Estimates, from a fitted model

Columns: ML-estimated linear thermal expansion coefficient [10⁻⁶/K]; ML-estimated melting point [K]
LaHgCO3, 15 1240
PrCoIr, 10 1596
Ni4TbB3O10, 9 1737
NaSc(SiS3)2, 14 1214
Mo0.9V0.1, 5.9 2587
Ti5Rh6, 10 1760
BaBe3Se4 (P-62c), 13 1682
YbInNi, 16 1195
Nd3TiBi5, 15 1485
TlNO2, 28 514
MgPdO2, 9 1890
Na0.98Fe0.3Co0.7O2, 11 1490
CaSbSe2F, 18 1092
HfGe0.736Sn0.184Te, 11 1749
Li2.7As0.8Se0.2, 25 1331
Ga0.99Sb0.01O, 7.1 1626